Estimates, from a fitted model

For each compound: ML-estimated Debye characteristic temperature [K]; ML-estimated elastic modulus [gigapascals]; ML-estimated shear modulus [GPa]
CuHg2AsS4 = 203 53 20
ScGa4Ag2 = 307 110 42
SmFSe = 305 120 47
TiCo2Te = 309 140 55
Ba3Si3Cr2O12 = 456 140 54
Cr0.8V2.2Ga = 447 180 73
Cs6InSb3 = 110 17 6.4
NNiPt3 = 241 200 74